Rough figures, taken from calculations and perturbed at random.

Checked the approximate r²SCAN+rVV10 with HSE06 band edges barrier height for electrons going from the bottom layer to the top layer for InSe on HfNBr and got about -0.3 eV.
The predicted barrier height for electrons going from the bottom layer to the top layer for a LaOI/BiOCl heterobilayer, using approximate r²SCAN+rVV10 with HSE06 band edges, is 1.76 eV.
Checked the approximate r²SCAN+rVV10 with HSE06 band edges barrier height for electrons going from the bottom layer to the top layer for Mo0.5W0.5S2 on HfSe2 and got 0.63 eV.
For a MgBr<sub>2</sub>/MoSTe heterobilayer, approximate r²SCAN+rVV10 with HSE06 band edges gives the barrier height for electrons going from the bottom layer to the top layer as 0.96 eV.
The approximate r²SCAN+rVV10 with HSE06 band edges functional places the barrier height for electrons going from the bottom layer to the top layer for YOI on PbFI at about 1.7 eV.
Turning to a PtS<sub>2</sub>/Mo<sub>0.5</sub>W<sub>0.5</sub>Te<sub>2</sub> heterobilayer, the approximate r²SCAN+rVV10 with HSE06 band edges barrier height for electrons going from the bottom layer to the top layer amounts to about -0.32 eV.
Approximate r²SCAN+rVV10 with HSE06 band edges | a PbI<sub>2</sub>/ZrS<sub>2</sub> heterobilayer | barrier height for electrons going from the bottom layer to the top layer | about 0.84 eV
Based on approximate r²SCAN+rVV10 with HSE06 band edges, the barrier height for electrons going from the bottom layer to the top layer for ZrSSe on In2Se3-up is estimated at 0.85 eV.
